Machine-learning estimates, not calculations

ML-estimated HSE06 predicts that the (N(O)–Ag(Ti)) defect complex in tetragonal SrTiO3 (remark: shallow levels aren't counted) has a (4+/2+) charge transition level above the VBM of 1.15 eV.

ML-estimated HSE06 gives In on Hf's site next to Zr on Hf's site in HfO2 (Pca21) (remark: shallow levels aren't counted) a (0/-) charge transition level above the VBM of 0.61 eV.